crystal	space group	system	method	lattice thermal conductivity along the c axis [W/mK]
GdKO2	P6_3/mmc	at 300 K	ML-DFT-r2SCAN	3.8
Mn3Mg2O8	F222	at 300 K	ML-DFT-r2SCAN	16.2
BiCr2YGd2O12	P3	at 300 K	ML-DFT-r2SCAN	1.40
SrAl4S7	Pmn21	at 300 K	ML-DFT-r2SCAN	1.10
Cr5RbS8	C2/m	at 300 K	ML-DFT-r2SCAN	3.06
Tl6Rb9Sb5Se5S15	Fdd2	at 300 K	ML-r2SCAN+rVV10	0.310
MoBa3O6	C2/m	at 300 K	ML-DFT-r2SCAN	1.25
Ba2TeSe	R-3m	at 300 K	ML-r2SCAN+rVV10	5.6
BaCaS2	R-3m	at 300 K	ML-r2SCAN+rVV10	5.0
In2HgTe3Se	P1	at 300 K	ML-r2SCAN+rVV10	1.28
TaMnLaSrO6	Pc	at 300 K	ML-r2SCAN+U	3.29
Ra5P3O12Br	P6_3/m	at 300 K	ML-DFT-r2SCAN	1.10
La3Rb3Se12O	P6_3mc	at 300 K	ML-r2SCAN+rVV10	0.54
IrInScO6	P-31c	at 300 K	ML-DFT-r2SCAN	8.5
ZnYPO	R-3m	at 300 K	ML-DFT-r2SCAN	6.1
ScRb3O3	C2/m	at 300 K	ML-DFT-r2SCAN	1.22
FeCa2AsO6	P2_1/c	at 300 K	ML-r2SCAN+U	6.1
BaHgO2	R-3m	at 300 K	ML-DFT-r2SCAN	9.4
Ca2BaP2	P-3m1	at 300 K	ML-r2SCAN+rVV10	3.9
La4Rb2O4Te3	I4/mmm	at 300 K	ML-DFT-r2SCAN	0.81
Y4Dy3LaSe12	P2_1	at 300 K	ML-DFT-r2SCAN	0.93
HfAl2O5	Pnma	at 300 K	ML-r2SCAN+U	6.0
MgSr2N2	I4/mmm	at 300 K	ML-DFT-r2SCAN	6.8
Y4Tl5Si4O16F	I-4	at 300 K	ML-DFT-r2SCAN	1.02